Y₂B [No. 140], interchange of one B atom and one Y atom, charge: 0
functional: ML-DFT-r2SCAN
formation energy of a close antisite pair: 5.20 eV